Machine-learning estimates, not calculations

Calculations on interstitial Mg (Mgᵢ) diffusion in SnO (space group P4/nmm, #129) (tetragonal, 2+ charge state) with surrogate r²SCAN yield a migration barrier of 0.64 eV.